formula	functional	remark	energy of formation [eV atom⁻¹]
56.1SiO₂-17B₂O₃-26.9TiO₂ glass (mol%)	ML-r2SCAN+rVV10	a learned potential made the glass	-2.91